Estimates from a network trained on simulations for possibly hypothetical materials (not calculations):

an ML model of the study of a defect (r2SCAN, against HSE06's band edges) run on WO3 (space group P21/c), interstitial Co (remark: further charges may be stable) finished: ΔE_f of the defect at midgap under optimal growth conditions for its formation = -1.98 eV
ML-r2SCAN with HSE06 band edges run on Hf1 Ru2 Sn1 (space group No. 225), Te_Sn, at the chemical potential limit most favorable to the defect (remark: further charges may be stable) finished: formation energy ΔE_f with the Fermi level at the center of the bandgap = 1.17 eV
ML-r2SCAN+rVV10 with HSE06 band edges run on Ce1 Gd1 S3 (space group No. 62), Sᵢ, at the chemical potential limit most favorable to the defect (remark: further charges may be stable) finished: formation energy ΔE_f with the Fermi level at the center of the bandgap = 1.59 eV
ML-r2SCAN+rVV10 with HSE06 band edges run on K2Au2SiS4 (space group P-1), N on S's site, in the growth that favours it most (remark: further charges may be stable) finished: formation energy ΔE_f with the Fermi level at the center of the bandgap = 2.82 eV
an ML model of the study of a defect (r2SCAN+rVV10, against HSE06's band edges) run on Br5 Ca4 P1 (space group No. 11), Mg_Ca (remark: further charges may be stable) finished: ΔE_f of the defect at midgap under optimal growth conditions for its formation = 0.37 eV
ML-r2SCAN with HSE06 band edges run on H1 N1 Si1 (space group No. 31), As_Si, at the chemical potential limit most favorable to the defect (remark: further charges may be stable) finished: formation energy ΔE_f with the Fermi level at the center of the bandgap = 2.78 eV
ML-r2SCAN+rVV10 with HSE06 band edges run on Ge1 Ni3 S2 Se2 (space group No. 5), F_S, at the chemical potential limit most favorable to the defect (remark: further charges may be stable) finished: formation energy ΔE_f with the Fermi level at the center of the bandgap = 1.28 eV
ML-r2SCAN with HSE06 band edges run on Ba1 Hf1 O8 P2 (space group No. 12), Sm_Hf, at the chemical potential limit most favorable to the defect (remark: further charges may be stable) finished: formation energy ΔE_f with the Fermi level at the center of the bandgap = 0.25 eV
ML-r2SCAN with HSE06 band edges run on Na2Mo2O7 (space group Pc), interstitial O, in the growth that favours it most (remark: further charges may be stable) finished: formation energy ΔE_f with the Fermi level at the center of the bandgap = 2.25 eV
ML-r2SCAN with HSE06 band edges run on zirconium tungstate phosphate (Zr₂WO₄(PO₄)₂) (space group No. 60), W_Zr, at the chemical potential limit most favorable to the defect (remark: further charges may be stable) finished: formation energy ΔE_f with the Fermi level at the center of the bandgap = 1.17 eV
an ML model of the study of a defect (r2SCAN, against HSE06's band edges) run on O8 Ti3 Zn2 (space group No. 212), Ta_Ti (remark: further charges may be stable) finished: ΔE_f of the defect at midgap under optimal growth conditions for its formation = -1.21 eV
ML-r2SCAN+rVV10 with HSE06 band edges run on As2 O1 Sr4 (space group No. 139), Gd_Sr, at the chemical potential limit most favorable to the defect (remark: further charges may be stable) finished: formation energy ΔE_f with the Fermi level at the center of the bandgap = -0.47 eV
an ML model of the study of a defect (r2SCAN, against HSE06's band edges) run on AlTaO4 (space group Pbcn), Na on Al's site (remark: further charges may be stable) finished: ΔE_f of the defect at midgap under optimal growth conditions for its formation = 2.68 eV
ML-r2SCAN with HSE06 band edges run on H1 In1 O4 Se1 (space group No. 2), F_O, at the chemical potential limit most favorable to the defect (remark: further charges may be stable) finished: formation energy ΔE_f with the Fermi level at the center of the bandgap = 0.80 eV
ML-r2SCAN with HSE06 band edges run on Ca1 H1 Li1 O4 Si1 (space group No. 4), N_O, at the chemical potential limit most favorable to the defect (remark: further charges may be stable) finished: formation energy ΔE_f with the Fermi level at the center of the bandgap = 3.28 eV
an ML model of the study of a defect (r2SCAN, against HSE06's band edges) run on Cl2 H1 La2 N1 (space group No. 72), Nb_La (remark: further charges may be stable) finished: ΔE_f of the defect at midgap under optimal growth conditions for its formation = 2.06 eV
ML-r2SCAN with HSE06 band edges run on Al6 O12 Te1 (space group No. 148), Oᵢ, at the chemical potential limit most favorable to the defect (remark: further charges may be stable) finished: formation energy ΔE_f with the Fermi level at the center of the bandgap = 4.76 eV
ML-r2SCAN+rVV10 with HSE06 band edges run on rubidium disulfide (Rb₂S₂) (space group No. 189), Cl_S, at the chemical potential limit most favorable to the defect (remark: further charges may be stable) finished: formation energy ΔE_f with the Fermi level at the center of the bandgap = 0.64 eV
ML-r2SCAN with HSE06 band edges run on TlBaBiWO6 (space group R3), interstitial Bi, in the growth that favours it most (remark: further charges may be stable) finished: formation energy ΔE_f with the Fermi level at the center of the bandgap = 3.25 eV
ML-r2SCAN+rVV10 with HSE06 band edges run on Br1 Cl5 Cs2 Th1 (space group No. 107), Csᵢ, at the chemical potential limit most favorable to the defect (remark: further charges may be stable) finished: formation energy ΔE_f with the Fermi level at the center of the bandgap = 0.12 eV
an ML model of the study of a defect (r2SCAN, against HSE06's band edges, with one trapped carrier's self-interaction removed) run on Ag4 Cu2 O9 S3 (space group No. 14), Pdᵢ (remark: further charges may be stable) finished: ΔE_f of the defect at midgap under optimal growth conditions for its formation = 2.14 eV
ML-r2SCAN with HSE06 band edges run on rhodium diphosphide (RhP₂) (space group No. 14), B_P, at the chemical potential limit most favorable to the defect (remark: further charges may be stable) finished: formation energy ΔE_f with the Fermi level at the center of the bandgap = 2.31 eV
an ML model of the study of a defect (r2SCAN, against HSE06's band edges) run on Cd2 O1 Te1 (space group No. 122), Hᵢ (remark: further charges may be stable) finished: ΔE_f of the defect at midgap under optimal growth conditions for its formation = -0.01 eV
ML-r2SCAN with HSE06 band edges run on antifluorite magnesium silicide, Al_Si, at the chemical potential limit most favorable to the defect (remark: further charges may be stable) finished: formation energy ΔE_f with the Fermi level at the center of the bandgap = 0.90 eV
ML-r2SCAN with HSE06 band edges run on Zn2Si2AsP3 (space group C2), Pd on Zn's site, in the growth that favours it most (remark: further charges may be stable) finished: formation energy ΔE_f with the Fermi level at the center of the bandgap = 1.39 eV
ML-r2SCAN with HSE06 band edges run on LaN (space group P63mc), interstitial La, in the growth that favours it most (remark: further charges may be stable) finished: formation energy ΔE_f with the Fermi level at the center of the bandgap = 2.09 eV
ML-r2SCAN with HSE06 band edges run on O2 Te1 Zn3 (space group No. 4), Pa_O, at the chemical potential limit most favorable to the defect (remark: further charges may be stable) finished: formation energy ΔE_f with the Fermi level at the center of the bandgap = 4.40 eV
an ML model of the study of a defect (r2SCAN+rVV10, against HSE06's band edges) run on Cs1 Pd2 S3 (space group No. 166), Hᵢ (remark: further charges may be stable) finished: ΔE_f of the defect at midgap under optimal growth conditions for its formation = 1.24 eV
ML-r2SCAN with HSE06 band edges run on Al2 Mg1 Te4 (space group No. 62), V_Te, at the chemical potential limit most favorable to the defect (remark: further charges may be stable) finished: formation energy ΔE_f with the Fermi level at the center of the bandgap = 1.94 eV
an ML model of the study of a defect (r2SCAN, against HSE06's band edges) run on magnesium sulphide (MgS) (space group No. 225), Te_S (remark: further charges may be stable) finished: ΔE_f of the defect at midgap under optimal growth conditions for its formation = 1.06 eV
ML-r2SCAN with HSE06 band edges run on Li4 Se8 Sn3 (space group No. 12), V_Sn, at the chemical potential limit most favorable to the defect (remark: further charges may be stable) finished: formation energy ΔE_f with the Fermi level at the center of the bandgap = 1.41 eV
an ML model of the study of a defect (r2SCAN, against HSE06's band edges) run on zinc(II) selenide (ZnSe) (space group No. 216), Mgᵢ (remark: further charges may be stable) finished: ΔE_f of the defect at midgap under optimal growth conditions for its formation = 1.55 eV